Estimates for ideal, clean interfaces

At the surrogate r²SCAN+rVV10 level, a film of Na₃OCl(100) on PbTe(100) shows a W_sep of 1.3 J m⁻².